## InVO$_4$ (010) grown on TiS$_2$ (0001)
ML-r²SCAN+rVV10 with HSE06 band edges results
valence-band edge of the film above that of the substrate: -3.56 eV